Estimates, from a fitted model

For each compound: ML-estimated bulk modulus [GPa]; ML-estimated shear modulus [GPa]; ML-estimated energy of formation [eV/atom]; ML-estimated atomic volume Ω [Å³]
B<sub>0.992</sub>Sm<sub>0.008</sub>As<sub>0.994</sub>P<sub>0.006</sub>O<sub>4</sub> = 53, 47.3, -1.9, 11.29
CaGe3Rh = 87, 30.4, -0.58, 19.09
Ba<sub>2</sub>ScFePO<sub>3</sub> = 83, 46.9, -2.6, 17.56
Hf2Fe2O7 = 193, 90, -2.8, 11.11
Ca2O = 41.1, 16.6, -2.1, 24.9
YbSrSn<sub>4</sub>N<sub>7</sub> = 146, 83, -0.50, 13.79
Ca0.03Ba0.97 = 9.5, 5.5, -0.03, 62.6
SrCo<sub>0.89</sub>Ni<sub>1.11</sub>As<sub>2</sub> = 65, 32.6, -0.66, 18.41